crystal	symmetry	case	method	remark	result
AgCdNaS2	P3m1	sulfur vacancy (V_{S})	ML-HSE06	further charges may be stable	transition level above valence band (0/-1) 1.7 eV
Sb(0001) on Zr-ended CaZrO3(010) (orthorhombic perovskite structure)	-	-	ML-r2SCAN+rVV10 with HSE06 band edges	-	electron barrier 3.0 eV
Be2CdTe3	Fdd2	diffusion of interstitial beryllium, ion charge: 2, path: the easiest	ML-r2SCAN on a learned potential's paths	-	migration barrier 0.5 eV
Ni2PGe	P4/mmm	-	ML-HSE06	-	predicted band gap 0.0 eV